ML estimates for real and hypothetical materials:

With ML-r2SCAN+rVV10, we obtain for Na2Zn5AsP3 (Amm2) (calculated at 300 K) a κL along c of 0.92 W/m-K.
Calculations on HgZnTe2 (Pmn21) (calculated at 300 K) with ML-r2SCAN+rVV10 yield a κL along c of 0.93 W/m-K.